Estimates for ideal, clean interfaces

cubic CoSi2(110)/hexagonal Pt2Si3(0001) by surrogate r2SCAN+rVV10 -> work of separation (WoS) 2.85 J/m²
tetragonal BiOCl(001)/trigonal Pr2O3(0001) by surrogate r2SCAN+rVV10 -> work of separation (WoS) 0.49 J/m²
I4/mcm Ir3Si(110) on I41/a SrZnF4(001) by surrogate r2SCAN+rVV10 (remark: this method failed a lab check: work of separation) -> work of separation (WoS) 0.93 J/m²
hexagonal ZrTe(10-10)/orthorhombic ZrSi2(001) by surrogate r2SCAN+rVV10 -> work of separation (WoS) 0.74 J/m²
KCl(110)–In(101) interface by surrogate r2SCAN+rVV10 (remark: this method failed a lab check: a work of adhesion's change between two substrates) -> interfacial cleavage energy 0.34 J/m²
P6/mmm TiB2(0001) on P-62m Pd2Si(0001) by surrogate r2SCAN+rVV10 -> work of separation (WoS) 4.35 J/m²
cubic YAg(100)/cubic DyH2(110) by surrogate r2SCAN+rVV10 -> work of separation (WoS) 1.71 J/m²
R32 Ni3Se2(10-11) on I-42m V3S(110) by surrogate r2SCAN+rVV10 -> work of separation (WoS) 2.13 J/m²
orthorhombic YGe(010)/cubic Ag2O(110) by surrogate r2SCAN+rVV10 (remark: this method failed a lab check: work of separation) -> work of separation (WoS) 3.82 J/m²
I4/mcm CuAl2(101) on P63mc MoN(10-11) by surrogate r2SCAN+rVV10 -> work of separation (WoS) 2.98 J/m²
cubic NiSi2(111)/rhombohedral ScAlCO(01-12) by surrogate r2SCAN+rVV10 (remark: this method failed a lab check: work of separation) -> work of separation (WoS) 1.18 J/m²
cubic V3Si(111)/rhombohedral Sr2NI(0001) by surrogate r2SCAN+rVV10 (remark: this method failed a lab check: work of separation) -> work of separation (WoS) 0.78 J/m²
trigonal Ti3O(0001)/tetragonal Nb3B2(110) by surrogate r2SCAN+rVV10 -> work of separation (WoS) 5.84 J/m²
hexagonal Be(10-11)/monoclinic YNbO4(010) by surrogate r2SCAN+rVV10 (remark: this method failed a lab check: work of separation) -> work of separation (WoS) 1.04 J/m²
cubic TiRe(100)/cubic SrCl2(111) by surrogate r2SCAN+rVV10 (remark: this method failed a lab check: work of separation) -> work of separation (WoS) 0.6 J/m²
P4132 Ta3Al2C(100) on I-43d Sc4C3(100) by surrogate r2SCAN+rVV10 (remark: this method failed a lab check: work of separation) -> work of separation (WoS) 3.65 J/m²
trigonal Zr5Te6(10-11)/cubic Ag(110) by surrogate r2SCAN+rVV10 -> work of separation (WoS) 1.04 J/m²
tetragonal Zr2Ni(110)/hexagonal C(0001) by surrogate r2SCAN+rVV10 -> work of separation (WoS) 1.45 J/m²
cubic NdB6(111)/cubic LaS(100) by surrogate r2SCAN+rVV10 -> work of separation (WoS) 1.19 J/m²
BaO-terminated BaTiO3(001)–Os(0001) interface by surrogate r2SCAN+rVV10 (remark: this method failed a lab check: a work of adhesion's change between two substrates) -> interfacial cleavage energy 0.88 J/m²
Pm-3m ScAl3(100) on P21/c MoO2(010) by surrogate r2SCAN+rVV10 -> work of separation (WoS) 2.58 J/m²
Im-3m Na(100) on Pa-3 PtP2(100) by surrogate r2SCAN+rVV10 (remark: this method failed a lab check: work of separation) -> work of separation (WoS) 1.55 J/m²
trigonal PtSe2(0001)/hexagonal BaAg5(0001) by surrogate r2SCAN+rVV10 -> work of separation (WoS) 1.03 J/m²
cubic Yb(110)/TaN(11-20) (P-62m) by surrogate r2SCAN+rVV10 -> work of separation (WoS) 2.33 J/m²